Estimated by a model fitted to DFT

R-3m CaGa2As2(10-14) on P-3m1 AgScSe2(10-12) | estimated r2SCAN+rVV10 | work per unit area to separate the interface into two free surfaces: 1.12 J m-2